Surrogate-model predictions

When R-3m PdCoO2(01-12) on P21/c Bi2O3(010) is calculated with ML-r2SCAN+rVV10 (remark: this method failed a lab check: work of separation), the ideal work of separation is 0.55 J m-2.
When cubic Cs<sub>2</sub>GeF<sub>6</sub>(111) covered by hexagonal Ti(0001) is calculated with ML-r2SCAN+rVV10 (remark: this method failed a lab check: work of separation), the ideal work of separation is 0.66 J m-2.
We ran ML-r2SCAN+rVV10 on trigonal Li<sub>2</sub>CeN<sub>2</sub>(0001) covered by Chevrel-phase Mo<sub>3</sub>Te<sub>4</sub>(10-11) (remark: this method failed a lab check: work of separation) and found that its ideal work of separation is 0.76 J m-2.
When P42/mnm MoO2(101) on P63/mmc TiSe(10-10) is calculated with ML-r2SCAN+rVV10, the ideal work of separation is 1.06 J m-2.
When hexagonal Re(0001) covered by TiSi<sub>2</sub>(010) [Cmcm] is calculated with ML-r2SCAN+rVV10, the ideal work of separation is 5.05 J m-2.
When sulvanite-type Cu<sub>3</sub>VSe<sub>4</sub>(110) covered by cubic NbN(100) is calculated with ML-r2SCAN+rVV10 (remark: this method failed a lab check: work of separation), the ideal work of separation is 0.97 J m-2.
We ran ML-r2SCAN+rVV10 on tetragonal TiAl<sub>3</sub>(101) covered by TaN(11-20) [P-62m] and found that its ideal work of separation is 3.27 J m-2.
We ran ML-r2SCAN+rVV10 on monoclinic Lu<sub>2</sub>WO<sub>6</sub>(101) covered by monoclinic InTaO<sub>4</sub>(010) and found that its ideal work of separation is 2.31 J m-2.